Estimates, from a fitted model

Columns: ML-estimated high-frequency dielectric constant; ML-estimated Debye temperature θ_D [kelvin]; ML-estimated bandgap [eV]
La2HgReO6, 5.2 290 1.49
BaSc2S4, 6.1 340 2.37
NdIO4, 4.1 290 3.96
Al0.95Ga0.05P, 7.4 520 2.49
TbMg3FeSb6O21, 3.8 540 3.03
Sc5Br8, 5.9 210 0.90
Au1.8Se0.85C0.15, 9 99 1.41
GeSb2, 21 210 0.44
P1.37As2.63, 14 260 0.30
NbCl3, 6.0 220 1.20
Hf3Tl12H4S14, 7.2 130 1.82
V4SnS8, 13 350 0.24
Fe0.03Bi0.97B3O6, 3.1 360 3.99
LaAgTe2, 10 190 1.18
Ge0.8Si0.2O2, 2.8 420 5.52
K4Ba3Ge2N6, 4.7 260 2.04
Rb0.96Cs0.04MgF3, 2.0 450 11.11
Ba0.7Cd0.3F2, 2.3 280 7.32
LaN0.8836P0.0564 (Fm-3m), 10 340 1.18
SrIn2B2O7, 3.2 410 4.22
Se0.3S0.7, 5.5 160 2.29
Pb2Mg2Fe12O22, 5.7 480 1.91
ZrS2Cl12, 3.7 160 3.29
SrLuBr2Cl3, 3.3 170 5.80
AgYTa4O12, 4.9 390 3.76
LiNbSiSe5 (Pnma), 7.3 210 1.52
Ge2Sb2Te4S, 32 190 0.65
GdFe0.95Co0.05O3, 5.5 470 2.12
VRuAs, 22 350 0.45
AgCdGaS3, 5.5 230 2.41
BaCu3Ti4O12, 6.2 550 1.77
Ho2Pd2O7, 7.0 440 1.53